Surrogate-model predictions

We ran surrogate HSE06 on a Pd_C substitution next to a Sn_C substitution in diamond (remark: shallow levels aren't counted) and found that its position of the 0/-1 level above the VBM is 3.16 eV.

When Pd on interstitial sites in charge state +2 in WS2 (bulk 2H) is calculated with ML-estimated r2SCAN, the long-range migration barrier is 0.97 eV.

We ran surrogate HSE06 on a nearest-neighbor pair of a Na atom at an interstitial site and interstitial N in rhombohedral LaAlO3 (R-3c) and found that its binding energy for E_F pinned at the conduction band's bottom is 0.51 eV.

We ran ML-estimated HSE06 on a complex of Ti on the Si sublattice and the In_Hf substitutional defect at nearest-neighbour separation in hafnon, HfSiO4 (remark: shallow levels aren't counted) and found that its transition level above valence band (+1/0) is 0.28 eV.

We ran estimated HSE06 on Be at a Si site paired with a Na interstitial in 3C-SiC and found that its energy released by the reaction Be_Si(-1) + Na_i(+1) → Be_Si–Na_i(0) is 1.1 eV.

When Ca on Ga's site next to K on Ga's site in hexagonal GaN is calculated with ML-HSE06, the binding energy (positive if they attract) (Ca_Ga(-1) + K_Ga(0) → Ca_Ga–K_Ga(-1)) is 0.46 eV.

We ran ML-predicted HSE06 on Cl on As's site next to interstitial C in ZB GaAs and found that its energy gain upon Cl_As(0) + C_i(0) → Cl_As–C_i(0) is 1.59 eV.

When the Au_Ge substitutional defect and Si occupying one Ge site on neighbouring sites in diamond-cubic Ge is calculated with ML-estimated HSE06, the reaction energy gain for Au_Ge(-2) + Si_Ge(0) → Au_Ge–Si_Ge(-2) is -0.06 eV.

We ran ML-HSE06 on In on B's site next to Na on B's site in BN (F-43m) and found that its binding energy, neutral complex from neutral partners is 1.06 eV.

When B on Ga's site next to Zn on Ga's site in InGaZnO4 (P2/m) (an ordered alloy) is calculated with ML-HSE06, the binding energy in the neutral charge state is 0.38 eV.

We ran ML-predicted HSE06 on the Sb_Si-Cr_i complex in Si-I and found that its binding energy with pair and constituents neutral is 0.08 eV.

We ran ML-estimated HSE06 on a nearest-neighbor pair of Sc replacing an Al atom and substitutional La on the Al sublattice in wurtzite AlN and found that its complex binding energy for total charge -1 is 0.06 eV.

We ran ML-predicted HSE06 on the Na interstitial, q = +1 in MgO (rock-salt) and found that its migration energy is 1.05 eV.

When substitutional Mo on the Hf sublattice beside F on the O site in HfO2 (Pca21) is calculated with ML-estimated HSE06 (remark: shallow levels aren't counted), the E(-4/-5) − E_VBM is 5.66 eV.

When a complex of a F_i interstitial and a Ni atom at an interstitial site in cubic Y2O3 (Ia-3) is calculated with estimated HSE06 (remark: shallow levels aren't counted), the energy of the +1/0 transition above the valence band top is 2.23 eV.

When the first-neighbour pair formed by the Hf monovacancy and I on the O sublattice in HfZrO4 (Pc) (an ordered alloy) is calculated with ML-HSE06, the binding energy with the Fermi level at mid-gap is 3.01 eV.